Estimated by a model fitted to DFT

1. IGZO in P2/m, lanthanum on the gallium site neighboring nitrogen on the oxygen site, ordered alloy structure: ML-predicted HSE06 hybrid DFT (remark: shallow levels aren't counted) charge-state transition level (5+/4+) referenced to the VBM 0.44 eV
2. diamond cubic Si in Fd-3m, interstitial Mn next to interstitial N: ML-predicted HSE06 hybrid DFT (remark: shallow levels aren't counted) charge-state transition level (+/0) referenced to the VBM 0.6 eV
3. 2H-aluminum nitride, lanthanum on the aluminum site neighboring scandium on the aluminum site: ML-HSE06 hybrid DFT (remark: shallow levels aren't counted) charge-state transition level (2+/+) referenced to the VBM 0.08 eV
4. boron nitride in F-43m, phosphorus on the nitrogen site neighboring the vanadium interstitial: estimated HSE06 hybrid DFT (remark: shallow levels aren't counted) charge-state transition level (2+/+) referenced to the VBM 2.92 eV
5. cubic boron arsenide in F-43m, nitrogen on the arsenic site neighboring silicon on the boron site: ML-predicted HSE06 hybrid DFT (remark: shallow levels aren't counted) charge-state transition level (0/−) referenced to the VBM 1.69 eV
6. wurtzite gallium(III) nitride, carbon on the gallium site neighboring potassium on the gallium site: ML-estimated HSE06 hybrid DFT (remark: shallow levels aren't counted) charge-state transition level (2+/+) referenced to the VBM 0.19 eV
7. quartz (silicon dioxide) in P3221, aluminum on the silicon site neighboring an oxygen self-interstitial: surrogate HSE06 hybrid DFT (remark: shallow levels aren't counted) charge-state transition level (2+/+) referenced to the VBM 0.24 eV
8. beta-gallia, tin on the gallium site neighboring tantalum on the gallium site: ML-estimated HSE06 hybrid DFT (remark: shallow levels aren't counted) charge-state transition level (2+/+) referenced to the VBM 3.46 eV